Estimates, from a fitted model

Columns: ML-estimated energy gap [electron volts]; ML-estimated bulk modulus [gigapascals]; ML-estimated shear modulus [GPa]; ML-estimated high-frequency dielectric constant
BaNb2As2O11 is 3.4, 54, 41.4, 3.85
ZnFe1.49Ga0.51O4 is 2.0, 190, 70, 4.58
Ba3F3BiS3 is 1.9, 47, 25.5, 4.88
Li2ZnSiS4 is 4.0, 51, 22.1, 4.39
Zn0.34Mg0.66MoO4 is 4.2, 80, 32.5, 3.34
K2Ge0.8Pd0.2I6O18 [R-3] is 2.7, 29, 17.1, 3.80
KB5CdO9 is 3.9, 47, 29.1, 2.51
WCoSm2O6 is 0.9, 160, 64, 5.0
Al2SiAg2Se6 is 2.7, 42, 18.4, 6.1
Cs0.08Rb1.92SnBr3Cl3 is 3.2, 12, 6.4, 3.00
DyV2ErO8 is 3.6, 130, 52, 4.02
Cs2As2PtSe6 is 1.3, 17, 9.2, 6.7
CuLaCO [P4/nmm] is 1.6, 100, 41.5, 6.8
ZrS4Pt is 1.4, 46, 25.7, 9.8
Nb6Al2CuO19 is 2.4, 160, 74, 4.93
CoAg2Pr2Se5 is 1.0, 58, 24.3, 9.2
Sr2.5Ba0.5Bi1.06N0.97O0.05 is 0.9, 44, 30.1, 9.3
AlZnCuSe3 is 2.5, 70, 28.7, 6.1
KSmS1.8O0.2 is 3.5, 47, 27.9, 4.54
ZnTe0.1O0.9 is 2.4, 130, 40.7, 4.30
Ag3FeP2O8 is 2.3, 90, 29.2, 3.82
Sb25BO39 is 3.2, 37, 21.9, 4.85
V0.97Nb0.03Se is 0.73, 90, 51, 9.0
RhCsO2 is 1.7, 41, 20.1, 4.33